Q: What does ML-r2SCAN give for BaAg4PbS4 [Pnma]?
A: The average electron effective mass is 0.6 m0.